Surrogate-model predictions

ML-HSE06 predicts that a Br_O substitution next to substitutional N on the O sublattice in β-Ga2O3 (C2/m) has a binding energy (positive if they attract) (between neutral defects) of 2.31 eV.
estimated HSE06 gives the Ge_Si-Li_i complex in 4H-SiC (P63mc) a binding energy with pair and constituents neutral of 0.12 eV.
ML-predicted HSE06 predicts that a complex of a nitrogen atom occupying an oxygen site and a silicon vacancy in alpha-quartz SiO2 (P3221) has a binding energy at E_F = mid-gap of 3.27 eV.
ML-predicted HSE06 predicts that a single P atom replacing Hf as a nearest neighbour of one Ti atom in place of a host Hf atom in monoclinic HfO2 (P21/c) has a pair binding energy (P_Hf(+1) + Ti_Hf(+1) → P_Hf–Ti_Hf(+2)) of 0.48 eV.
ML-estimated HSE06 predicts that Lu at an Al site paired with a missing O atom in theta-Al2O3 has a binding energy (positive if they attract) (Lu_Al(0) + v_O(+2) → Lu_Al–v_O(+2)) of 0.62 eV.
surrogate HSE06 predicts that the nearest-neighbour configuration of a single In atom replacing Hf and the N interstitial in HfZrO4 (Pc) (an ordered alloy) has a binding energy (attraction positive) for In_Hf(0) + N_i(+3) → In_Hf–N_i(+3) of 1.1 eV.
surrogate HSE06 gives interstitial Fe next to interstitial Ni in silicon an energy released by the reaction Fe_i(+1) + Ni_i(0) → Fe_i–Ni_i(+1) of 0.18 eV.
estimated HSE06 predicts that one Mn atom in an interstitial position and the O_N substitutional defect side by side in hexagonal GaN has a neutral binding energy of 0.26 eV.
estimated HSE06 predicts that Hf on Si's site next to Na on Si's site in beta-Si3N4 (P63/m) has a neutral-state association energy of 0.58 eV.
ML-HSE06 predicts that Y on Zr's site next to interstitial O in monoclinic ZrO2 has a pair binding energy at total charge +2 of 0.77 eV.